ZnPd$_{3}$La$_{2}$Si$_{4}$ (#115) by ML-DFT (r2SCAN) -> density of states at the Fermi level with spin-orbit coupling 0.345 per eV per atom
Gd2AtCl11 (P31m), interstitial Gd, in the growth that favours it most by ML-r²SCAN+rVV10 with HSE06 band edges (remark: further charges may be stable) -> charge-state +2 formation energy (E$_{F}$ at the VB maximum) -0.46 eV